A fitted model's guesses for possibly hypothetical materials (not calculations).

orthorhombic Ca$_2$ZnBaSb$_2$O (Pmma) / ML-r2SCAN+rVV10 and r2SCAN / effective mass of the hole polaron 0.334 m0
triclinic Hg$_4$Cd$_8$Te$_9$S$_3$ (P1) / ML-r2SCAN+rVV10 and r2SCAN / effective mass of the hole polaron 0.52 m0
rhombohedral ZnLaAsO (R$\bar{3}$) / ML-r2SCAN / effective mass of the hole polaron 0.73 m0
Sr2InAsO6 (P2/m) / ML-r2SCAN / effective mass of the hole polaron 5.6 m0
tetragonal Hf$_2$Y$_2$O$_5$S$_2$ (I4/mmm) / ML-r2SCAN / effective mass of the hole polaron 1.77 m0
monoclinic ordered SrSn$_{1.5}$Ge$_{1.5}$Te$_4$ (P2$_1$/c) / ML-r2SCAN+rVV10 and r2SCAN / effective mass of the hole polaron 0.299 m0
orthorhombic ordered Sr$_{0.75}$Ca$_{0.25}$Se (Cmmm) / ML-r2SCAN+rVV10 and r2SCAN / effective mass of the hole polaron 1.06 m0
HoKSe2 (P-421m) / ML-r2SCAN+rVV10 and r2SCAN / effective mass of the hole polaron 1.19 m0
tetragonal Cd$_3$AlMgKTe$_6$ (I$\bar{4}$2d) / ML-r2SCAN+rVV10 and r2SCAN / effective mass of the hole polaron 0.75 m0
CaYLiTe2Se (Cmcm) / ML-r2SCAN+rVV10 and r2SCAN / effective mass of the hole polaron 0.66 m0
triclinic Sn$_4$ThTe$_2$Br$_5$N (P$\bar{1}$) / ML-r2SCAN / effective mass of the hole polaron 1.06 m0
cubic ordered BaGe$_{0.5}$Sn$_{0.5}$O$_3$ (Fm$\bar{3}$m) / ML-r2SCAN / effective mass of the hole polaron 4.7 m0
triclinic Y$_4$N$_2$Te$_3$ (P1) / ML-r2SCAN / effective mass of the hole polaron 0.71 m0
monoclinic AgYCaTe$_3$ (P2$_1$/m) / ML-r2SCAN+rVV10 and r2SCAN / effective mass of the hole polaron 0.56 m0
CsKCu2GeTe4 (P2/c) / ML-r2SCAN / effective mass of the hole polaron 1.03 m0
trigonal UScCoO$_6$ (P312) / ML-r2SCAN+U / effective mass of the hole polaron 5.2 m0
orthorhombic Zn$_2$GeZrN$_4$ (Pmn2$_1$) / ML-r2SCAN / effective mass of the hole polaron 1.88 m0
C13H16S5 (P21) / ML-r2SCAN+rVV10 and r2SCAN / effective mass of the hole polaron 6.2 m0
tetragonal La$_3$Ge$_6$N$_{11}$ (P4bm) / ML-r2SCAN / effective mass of the hole polaron 2.75 m0
hexagonal Bi$_2$Zn$_2$S$_5$ (P6$_3$mc) / ML-r2SCAN+rVV10 and r2SCAN / effective mass of the hole polaron 1.36 m0
cubic HgIn$_2$Al$_6$Se$_9$ (Fd$\bar{3}$m) / ML-r2SCAN+rVV10 and r2SCAN / effective mass of the hole polaron 0.91 m0
tetragonal Hg$_6$Cs$_2$S$_7$ (P4$_2$nm) / ML-r2SCAN+rVV10 and r2SCAN / effective mass of the hole polaron 1.96 m0
orthorhombic CaSr$_3$B$_2$Te$_4$S$_3$ (Cmmm) / ML-r2SCAN+rVV10 and r2SCAN / effective mass of the hole polaron 0.93 m0
LaGa3(BO3)4 (R32) / ML-r2SCAN / effective mass of the hole polaron 11.6 m0
tetragonal BeZnO$_2$ (I$\bar{4}$2d) / ML-r2SCAN / effective mass of the hole polaron 3.31 m0
Cu6TaNbSe8 (P-4m2) / ML-r2SCAN+rVV10 and r2SCAN / effective mass of the hole polaron 0.79 m0
triclinic SmNa₂ScO₂Se₂ (No. 2) / ML-r2SCAN / effective mass of the hole polaron 2.17 m0
tetragonal Sc$_3$Ge$_6$N$_{11}$ (P4bm) / ML-r2SCAN / effective mass of the hole polaron 2.55 m0
rhombohedral ScSbTe$_3$ (R3m) / ML-r2SCAN+rVV10 and r2SCAN / effective mass of the hole polaron 0.62 m0
monoclinic ordered Zr$_{0.5}$Ti$_{0.5}$Sn$_2$O$_6$ (C2/m) / ML-r2SCAN / effective mass of the hole polaron 3.33 m0
monoclinic ordered CuSn$_{0.5}$Si$_{0.5}$Te$_{0.5}$Se$_{1.5}$ (Cm) / ML-r2SCAN / effective mass of the hole polaron 0.51 m0
monoclinic CoPrS$_2$ (P2$_1$/c) / ML-r2SCAN / effective mass of the hole polaron 2.18 m0